compound, space group, system, functional, remark, result
MnSn2F6, P21/c, -, ML-r2SCAN, -, B_0 11.9 GPa
Se in Ni at 650 K, -, -, ML-r2SCAN, -, GB segregation free energy -0.90 eV
ZnSc3InAl4TiO15, P21, -, ML-r2SCAN, -, r2SCAN high-frequency relative permittivity 4.04
Na₂SnS₃, "C2/m, #12", "neutral vacant S site, S-rich", ML-r²SCAN+rVV10, -, E_form 2.35 eV
HfNb3C4, Pm-3m, (100) surface, ML-RPBE, -, energy of carbon adsorption with the revised Perdew–Burke–Ernzerhof (RPBE) functional 2.91 eV
CaMoS₄(312̄) slab, "C2/m, #12", -, ML-r2SCAN, -, γ_surf 0.16 J m-2
single-layer PdS₂ on a NbS₂ electrode, -, -, ML-r²SCAN+rVV10, -, energy per unit area to separate the interface into unrelaxed slabs 0.31 J m-2
Tb₀.₈Ge₀.₂O₁.₆/single-layer WSe₂ stack, -, -, ML-r²SCAN with hybrid band edges, a learned potential made the glass; this method failed a lab check; 4f levels left out, conduction-edge offset (Tb₀.₈Ge₀.₂O₁.₆ relative to WSe₂) 2.26 eV